Compound & Symmetry & Theory & Static k value \\
\hline
K2FeCl5 & P-4 & ML-r²SCAN+rVV10 and PBEsol+U & 7.0 \\
orthorhombic BaCaS₂ & Pmmn & ML-DFT-r2SCAN & 12.8 \\
trigonal O₆ThZr₂ & P3̄1m & ML-r²SCANh & 24.1 \\
monoclinic In₅La₂O₁₂Y & P2₁/m & ML-DFT-r2SCAN & 17.8 \\
trigonal F₆Fr₂Pd & P3̄m1 & ML-r²SCAN and HSE06 & 5.62 \\
monoclinic GaLu₂N₃ & C2/c & ML-r²SCANh & 29.5 \\
monoclinic AuF₅Zn₂ & C2/c & ML-DFT-r2SCAN & 7.6 \\
rhombohedral Ca₃Na₂O₉Ta₂ & R32 & ML-DFT-r2SCAN & 12.4 \\
cubic AsSc₃Se₃ & I4₁32 & ML-r²SCAN and r²SCAN+rVV10 & 22.5 \\
rhombohedral B₆Ba₇O₁₈Pt & R3̄ & ML-DFT-r2SCAN & 10.9 \\
triclinic B₂KO₅TlZn & P1̄ & ML-r²SCAN, with HSE06's ε∞ & 8.3 \\
tetragonal BeCs₂Se₄Sn & I4̄ & ML-r²SCAN and r²SCAN+rVV10 & 8.2 \\
monoclinic AgCuMgS₄Si & Pc & ML-DFT-r2SCAN & 7.8 \\
tetragonal BeFr₃H₅ & I4/mcm & ML-DFT-r2SCAN & 9.7 \\
CsRbHg2F8 & I-4 & ML-DFT-r2SCAN & 7.8 \\
triclinic AsGeO₄ & P1̄ & ML-r²SCAN+U and HSE06 & 7.5 \\
orthorhombic AsGeS & Pnna & ML-r²SCAN and r²SCAN+rVV10 & 10.0 \\
monoclinic MgO₃Zr & C2/m & ML-r²SCANh & 13.8 \\
RbFeCl4 & Pnna & ML-r²SCAN+U+rVV10 and HSE06 & 5.22 \\
monoclinic F₈O₂V₂Zn & C2/m & ML-r²SCAN and r²SCAN+rVV10 & 5.69 \\
monoclinic F₉FeRbScZn & P2 & ML-r²SCAN+U and HSE06 & 7.8 \\
Zn3BeO4 & R3m & ML-DFT-r2SCAN & 8.9 \\
rhombohedral C₃H₂K₂O₅ & R3̄m & ML-DFT-r2SCAN & 5.01 \\
tetragonal Bi₂ClO₅TeTm & P4/mmm & ML-DFT-r2SCAN & 34.4 \\